Values estimated by a neural network for materials that may not exist (not first-principles results):

## InTe(111)/Rh(111)
ML-r2SCAN+rVV10 results
remark: this method failed a lab check
work of separation: 2.35 J/m²

## NaCaAsO4 (Cmcm, #63)
ML-HSE06, on the structure from r2SCAN results
electronic permittivity in HSE06: 2.70